Estimates, from a fitted model

ML-estimated coefficient of thermal conductivity [W/(m K)]:
Nd2Si1.9Ti0.1O7: 2.00
TlInY2O6: 5.3
Bi14Sn3Te23S: 0.70
erbium palladium antimonide (ErPdSb): 2.68
iodine monofluoride: 1.21
rhodium selenide (Rh2Se3): 3.99
tantalum tetrafluoride: 7.8
GeO1.85S0.15 (space group P3221): 6.3
MgIn3GeN5: 15.3
ordered Ag2Te0.5Se2.5: 7.3
Er2Y2Yb2Si6O21: 4.09
magnesium gallium tin selenide (MgGa2SnSe6): 1.19
Ni0.01Mg1.99SiO4: 7.6
EuSb2Te4: 0.74
MgTl3Cd2PSe7: 0.410
CaPt3O7: 7.6
LiAg3S2: 0.51
CdSiAsP: 6.5
CsGe2H5: 1.94
BiSnO0.09S2.91: 0.81
Tb2Sn2Fe3Mo3O19: 1.96
SiRu2O4: 7.2
Si0.001Sn0.999: 67
Ca0.96Co0.04CO3: 2.66
La4Co2P5: 3.23
BaFSe3: 0.80
YbFe3B4O12: 6.8
lanthanum bismuth oxide (La3Bi5O12): 1.17
YbAsS: 2.54
scandium indium oxide (ScInO3): 13.5
Cs2AgBr3: 0.314
ZnGe0.05Si0.95As2: 11.3